| Crystal | Space group | Method | Photon energy at which the direct absorption coefficient reaches 1 μm⁻¹ [eV] |
|---|---|---|---|
| C$_{3}$H$_{16}$N$_{2}$O$_{8}$P$_{2}$ | C2/c | ML-r²SCAN+rVV10 shifted to the HSE06 gap | 8.17 |
| CuMgTi(PO4)3 | R3c | ML-r²SCAN shifted to the HSE06 gap | 2.52 |
| CuFe$_{5}$(VO$_{4}$)$_{6}$ | P$\bar{1}$ | ML-r²SCAN+U shifted to the HSE06 gap | 1.91 |
| KPbMnBr5 | C2/c | ML-r²SCAN+U+rVV10 shifted to the HSE06 gap | 4.20 |